{"compound": "Fm-3m Pd(111) on Fd-3m ZrMo2(100)", "method": "ML-r2SCAN+rVV10", "remark": "this method failed a lab check", "work of separation [J/m²]": 5.05}
{"compound": "Fm-3m HfN(100) on Cmcm ScGe(001)", "method": "ML-r2SCAN+rVV10", "remark": "this method failed a lab check", "work of separation [J/m²]": 1.94}
{"compound": "YB12(110) (Fm-3m) on Co(111) (Fm-3m)", "method": "ML-r2SCAN+rVV10", "remark": "this method failed a lab check", "work of separation [J/m²]": 4.35}
{"compound": "Mg(0001) (P63/mmc) on Ag2SiS3(001) (P21/c)", "method": "ML-r2SCAN+rVV10", "remark": "this method failed a lab check", "work of separation [J/m²]": 0.82}
{"compound": "P4/mmm FePd(001) on R3m InGaZnO4(11-20), fit 2", "method": "ML-r2SCAN+rVV10", "remark": "this method failed a lab check", "work of separation [J/m²]": 2.25}
{"compound": "Cmcm YSi(001) on R-3m NaScO2(10-14)", "method": "ML-r2SCAN+rVV10", "remark": "this method failed a lab check", "work of separation [J/m²]": 0.84}
{"compound": "Fm-3m Pt(110) on Ama2 Sr2GeSe4(100), fit 2", "method": "ML-r2SCAN+rVV10", "remark": "this method failed a lab check", "work of separation [J/m²]": 1.73}
{"compound": "V(100) (Im-3m) on Sm2O2Te(103) (I4/mmm)", "method": "ML-r2SCAN+rVV10", "remark": "this method failed a lab check", "work of separation [J/m²]": 1.83}
{"compound": "V8N(100) (P42/mnm) on PrCd(100) (Pm-3m)", "method": "ML-r2SCAN+rVV10", "remark": "this method failed a lab check", "work of separation [J/m²]": 3.00}
{"compound": "Fm-3m LuS(100) on Pm-3m CsPbBr3(110), fit 3", "method": "ML-r2SCAN+rVV10", "remark": "this method failed a lab check", "work of separation [J/m²]": 0.76}
{"compound": "P63/mmc Co(0001) on I-42d CuAlSe2(110)", "method": "ML-r2SCAN+rVV10", "remark": "this method failed a lab check", "work of separation [J/m²]": 1.65}
{"compound": "Pna21 MgSiN2(010) on Fm-3m SrS(100)", "method": "ML-r2SCAN+rVV10", "remark": "this method failed a lab check", "work of separation [J/m²]": 0.75}
{"compound": "TaN(11-20) (P-62m) on CdF2(111) (Fm-3m), coincidence cell 3", "method": "ML-r2SCAN+rVV10", "remark": "this method failed a lab check", "work of separation [J/m²]": 1.00}
{"compound": "P63/mmc AgAlO2(10-10) on R3m GeTe(11-20)", "method": "ML-r2SCAN+rVV10", "remark": "this method failed a lab check", "work of separation [J/m²]": 0.55}
{"compound": "ZnS(100) (F-43m) on Ba4As2O(001) (I4/mmm)", "method": "ML-r2SCAN+rVV10", "remark": "this method failed a lab check", "work of separation [J/m²]": 1.11}
{"compound": "SrZnF4(001) (I41/a) on Si3N4(0001) (P63/m)", "method": "ML-r2SCAN+rVV10", "remark": "this method failed a lab check", "work of separation [J/m²]": 2.65}
{"compound": "La2GeI2(0001) (R-3m) on BiFeO3(11-20) (R3c)", "method": "ML-r2SCAN+rVV10", "remark": "this method failed a lab check", "work of separation [J/m²]": 0.32}
{"compound": "P4/mmm MnPt(001) on I-42d CuAlTe2(001)", "method": "ML-r2SCAN+rVV10", "remark": "this method failed a lab check", "work of separation [J/m²]": 1.99}
{"compound": "C(100) (Fd-3m) on RbCl(100) (Fm-3m)", "method": "ML-r2SCAN+rVV10", "remark": "this method failed a lab check", "work of separation [J/m²]": 0.27}
{"compound": "InSb(110) (F-43m) on Bi2Se3O10(100) (C2/c)", "method": "ML-r2SCAN+rVV10", "remark": "this method failed a lab check", "work of separation [J/m²]": 0.47}
{"compound": "R-3c NdAlO3(10-11) on Pnna GeAsSe(001)", "method": "ML-r2SCAN+rVV10", "remark": "this method failed a lab check", "work of separation [J/m²]": 0.40}
{"compound": "NiSb(0001) (P63/mmc) on NdS2(100) (P21/c)", "method": "ML-r2SCAN+rVV10", "remark": "this method failed a lab check", "work of separation [J/m²]": 1.81}
{"compound": "SiTe2(0001) (P-3m1) on InSe(0001) (R3m)", "method": "ML-r2SCAN+rVV10", "remark": "this method failed a lab check", "work of separation [J/m²]": 0.24}
{"compound": "Ca3WO6(001) (P21/c) on YGe(010) (Cmcm)", "method": "ML-r2SCAN+rVV10", "remark": "this method failed a lab check", "work of separation [J/m²]": 1.93}